Estimates for ideal, clean interfaces

crystal; method; work of separation [J/m^2]
hexagonal Ta5N6(0001) on top of hexagonal Tm(0001); ML-estimated r2SCAN+rVV10; 3.27